Crystal	Theory	Remark	Density [g/cm3]
Ta0.87Y0.13O2.37 glass	ML-r2SCAN+rVV10	a learned potential made the glass	7.37